Surrogate-model predictions

Compound; System; Functional; Binding energy of the +1 complex [eV]
ferroelectric orthorhombic HfO2; W occupying one Hf site adjacent to Se on the O sublattice; ML-estimated HSE06; 0.75